* RaAg2SiS4 (I222): ML-DFT (r2SCAN) ε(0) 10
* ordered K1.5Li1.5P (R-3m): ML-r2SCAN and r2SCAN+rVV10 ε(0) 10
* Ba3Na6Se2S4 (Pm): ML-r2SCAN and r2SCAN+rVV10 ε(0) 10
* Lu4Ta11ReO36 (P1): ML-PBEsol+U ε(0) 27
* Zn3Ag6Sn2Ge3S4O12 (P1): ML-DFT (r2SCAN) ε(0) 11
* Li6LaAs3 (P2/c): ML-r2SCAN and r2SCAN+rVV10 ε(0) 22
* KAsPa2O8 (C2/c): ML-DFT (r2SCAN) ε(0) 17
* ScAlF6 (R-3): ML-DFT (r2SCAN) ε(0) 5.9
* LiP (P212121): ML-DFT (r2SCAN) ε(0) 16
* Ba3LiLa2Ti3NbO15 (C2/m): ML-hybrid DFT (HSE06) ε(0) 96
* LiBaBO3 (P-1): ML-DFT (r2SCAN) ε(0) 10
* SrTeO4 (P312): ML-DFT (r2SCAN) ε(0) 9
* Ba3PbCl8 (I4/mmm): ML-HSEsol ε(0) 11
* Ba2ScInSe5 (Cmc21): ML-r2SCAN and r2SCAN+rVV10 ε(0) 14
* K3La3HfS8 (R-3m): ML-r2SCAN and r2SCAN+rVV10 ε(0) 12
* CaHfSi3N6 (R-3): ML-DFT (r2SCAN) ε(0) 15